Neural-network predictions for real and hypothetical materials (not calculations)

Formula  Space group  System  Functional  Remark  Result
Hg0.25Cd0.75S0.8125Se0.1875–ZnxCd1−xSe (x = 0.25) heterointerface, pseudomorphic on InP(001)  -  -  ML-HSE06 + spin-orbit coupling  this method failed a lab check  Ec(Zn0.25Cd0.75Se) - Ec(Hg0.25Cd0.75S0.8125Se0.1875) 0.37 eV
(114)-oriented Cr8Bi3As6Rh15 surface  I4_1/a  -  ML-r2SCAN meta-GGA  -  vacuum work function 4.49 eV
CoAsTe  Pbca  (110) surface  ML-r2SCAN meta-GGA  -  surface energy per unit area 0.89 J m⁻²
MnTiTa2O8  P2_1  -  ML-r2SCAN+U and HSE06  -  high-frequency dielectric constant 4.91
C6H13N3O2Cr  P-1  -  ML-HSE06 hybrid DFT  -  predicted energy gap 4.35 eV
P-6m2 WC(10-10) on Fd-3m Ge(100)  -  -  ML-r2SCAN+rVV10  this method failed a lab check  work of separation W_sep 2.40 J m⁻²
Bi(0001) on BaO-ended BaZrO3(001) (cubic perovskite structure)  -  -  ML-r2SCAN+rVV10 with HSE06 band edges  -  Schottky barrier to the conduction band 2.84 eV
(0001)-oriented diantimony tritelluride surface  P-3m1  from the bulk band edges  ML-HSE06 hybrid DFT  -  IP 4.84 eV